Source of all values: a machine-learned model estimating the named method's output, not calculations or measurements. Some random noise has been added.

The incremental binding energy (separate cluster and interstitial minus the combined complex, all neutral) obtained with ML-predicted HSE06 for the InV cluster in Ge (Fd-3m) after capturing a single Zn interstitial is about 3.8 eV.
With the ML-predicted HSE06 functional, the defect binding energy (pair and separate parts all uncharged, positive means bound) for a defect pair in bixbyite In2O3 with the Bi_O substitutional defect next to the Hf interstitial works out to 0.40 eV.
Result for the nearest-neighbour pair of the Au-on-Al substitution and the Sc interstitial in α-Al2O3, ML-predicted HSE06 level, defect binding energy (pair and separate parts all uncharged, positive means bound): 7.4 eV.
As for a complex of the Co_Ga substitutional defect and the Zn_i defect at nearest-neighbour separation in GaAs, the neutral-state binding energy with ML-predicted HSE06 comes out at 1.53 eV.
Note that the ML-predicted r2SCAN segregation energy per atom (most stable interface position minus a position inside the semiconductor) for the Au interstitial at the plane of contact between amorphous Ta0.8Zr0.2O2.4 and SiGe3(001) (remark: an idealized interface; a learned potential made the glass) is -0.81 eV.
Result for a pair of adjacent defects in SiGe, ordered as zinc blende (the real alloy is random) comprising a single Ni atom replacing Ge and one P atom in place of a host Ge atom (remark: all defects neutral), ML-predicted HSE06 level, pair binding energy: 1.3 eV.
Method: ML-predicted HSE06; property: neutral-state binding energy; structure: the nearest-neighbour configuration of a single S interstitial and substitutional B on the Ge site in rutile GeO2; value: 4.02 eV.
The value we adopt for the ML-predicted HSE06 neutral complex binding energy of a complex of a single W atom replacing Ge and Pd occupying one Ge site at nearest-neighbour separation in Ge is about 0.57 eV.
The ML-predicted HSE06 prediction for the complex binding energy (sum of the two neutral formation energies minus that of the neutral pair) of an extra O atom between lattice sites in the first coordination shell of Al substituting for Ge in rutile GeO2 is about 0.5 eV.
The predicted work of separation after relaxation for the Zn(0001)/TiSi2(001) (C49 structure) interface with a sheet density of 8.4e14 F atoms per cm² (remark: not checked against measurements), using ML-predicted r2SCAN, is about 0.3 J/m2.
Entry for an interface holding C at a coverage of 0.59 ML between Nb(110) and rock salt-type HfN(110) (remark: this method has passed no lab check, and failed one on pairs that react): ML-predicted r2SCAN+rVV10 relaxed interfacial work of separation = 3.3 J/m².
Property: segregation energy per atom (most stable interface position minus a position inside the semiconductor); system: the Ni interstitial at the interface between WP2 (relaxed from COD 1537273) and Si(111) (remark: an idealized interface); ML-predicted r2SCAN value: -1.92 eV.
For the pair binding energy of an interstitial S atom paired with interstitial Pd at nearest-neighbour distance in BeO (remark: all defects neutral), ML-predicted HSE06 yields about 5.6 eV.
